Surrogate-model predictions

ML-estimated hybrid DFT (HSE06) run on beta-gallia, Li_Ga–K_Ga center finished: E_bind (positive = bound) for K_Ga⁻² + Li_Ga⁻² -> (K_Ga–Li_Ga)⁻⁴ = -1.18 eV
ML-estimated hybrid DFT (HSE06) run on HZO in Pc, no. 7, Li_Zr–Li_Zr center, ordered arrangement of the alloy atoms finished: E_bind (positive = bound) for neutral defects = 1.6 eV